Estimates, from a fitted model

# ML-estimated static dielectric constant; ML-estimated band gap E_g [eV]
Sr2ScPO6 19.3, 4.9
Sr2BeTeO6 14.6, 4.3
Cu1.39Zn0.61P2O7 7.7, 2.9
Ca2BaSeO6 13.2, 4.1
Ca2CuO8P2 7.4, 3.3
SrYb2B4O10 10.6, 4.2
MgTiP2O8 8.3, 3.4
Zn2MoSO7 7.8, 4.4
Mo0.9W0.1Se2 13.7, 1.5
SrZr(SiSe3)3 12.1, 2.0
P21/c RbLiMo2O7 8.4, 3.6
C2/c SrBeGe2O6 8.3, 5.3
MgNiF4 4.93, 6.1
Eu2Hf2O7 27.1, 3.4
Y2(TeSe3)3 21.8, 0.9
Sr0.2Ba1.8YbNbCe0.018O6.04 34.8, 3.9
Gd3Tb(FeO3)4 27.9, 2.1
Dy4Ge3O12 10.6, 5.3
HoNbP2SeS4 13.2, 1.5
Ba4AgSb3O12 19.6, 2.9
Y0.98Nd0.02O0.7H1.6 16.6, 2.7
AgTa0.4P0.6O3 26.3, 3.3
HoMgTaSi2O9 10.6, 5.1
Ba0.9Sr0.1MnS3 14.4, 1.3
BeGeCu2Se4 10.9, 1.6
EuY2O4 16.8, 2.7
Y2Ge2PbSe8 19.0, 1.4
NdNbPbO5 46.5, 3.3
Bi0.14Y0.86VO4 13.7, 3.3
SrBiBr0.7Cl0.3O2 13.5, 3.3
FeBi2S4 36.3, 0.65
NaLaS2O6 9.0, 6.1